Estimates, from a fitted model

For each compound: ML-estimated ion-clamped dielectric constant; ML-estimated band gap [eV]
Mg₀.₉₈Fe₀.₀₂O is 2.97 5.48
La₂Ge₃Se₈ is 7.7 1.69
CdTl₂GeSe₄ is 8.5 1.46
Nb2NiS5 is 22.7 0.28
KSb2O6 is 3.08 3.30
BeAl2SiSb2P2 is 9.5 1.58
Cd₀.₉₂Zn₀.₀₈Cr₂S₄ is 7.2 1.62
Ca₀.₃₂₃₄Ba₀.₀₀₆₆V₂O₅ is 4.65 1.88